Surrogate-model predictions

Crystal, Symmetry, Case, Functional, Remark, Result
HfO2, P21/c, "Re(i) in charge state +3, monoclinic", estimated HSE06, -, migration energy 3.15 eV
cubic BN, -, complex of substitutional Sr on the B sublattice and W replacing a B atom, ML-predicted HSE06, -, fixed-charge binding energy for Sr_B(-1) + W_B(0) → Sr_B–W_B(-1) 0.69 eV
silicon, -, Cl interstitial adjacent to the Pt-on-Si substitution, ML-predicted HSE06, -, stabilization energy of the pair in Pt_Si(0) + Cl_i(+1) → Pt_Si–Cl_i(+1) 0.96 eV
alpha-quartz GeO2, P3121, 1NN complex of an interstitial Co atom with Sb occupying one Ge site, ML-estimated HSE06, -, energy gain upon Sb_Ge(+1) + Co_i(+1) → Sb_Ge–Co_i(+2) -0.76 eV
hexagonal La2O3, P-3m1, Ca_La-Mn_i pair, ML-HSE06, -, binding energy (positive if they attract) (between neutral defects) 3.35 eV
bixbyite Y2O3, -, Li at an Y site paired with N substituting for O, estimated HSE06, shallow levels aren't counted, ε(+2/+1) above the valence band maximum 1.9 eV
4H-SiC, -, Pd occupying one C site as a nearest neighbour of B at a site normally held by Si, surrogate HSE06, -, binding energy (positive if they attract) (B_Si(0) + Pd_C(+3) → B_Si–Pd_C(+3)) 2.79 eV
corundum (Al2O3), -, C_i-Mn_i complex, ML-predicted HSE06, shallow levels aren't counted, transition level for +2/+1 relative to the VBM 3.12 eV
monoclinic Ga2O3, -, Ta-on-Ga substitution adjacent to an interstitial Na atom, ML-estimated HSE06, shallow levels aren't counted, +2/+1 ionization level above the VBM 3.41 eV
bulk 2H-WSe2, -, Zr_W substitutional defect paired with Mg occupying one W site at nearest-neighbour distance, estimated HSE06, shallow levels aren't counted, location of ε(0/-1) above the valence band edge 0.15 eV
rhombohedral perovskite LaAlO3, -, nearest-neighbour configuration of substitutional B on the La site and a single Ca atom replacing Al, surrogate HSE06, -, pair binding energy at total charge +3 1.36 eV
α-SnO, P4/nmm, "extra, interstitial Cu atom next to an extra, interstitial H atom", surrogate HSE06, -, binding energy when E_F lies at mid-gap -0.04 eV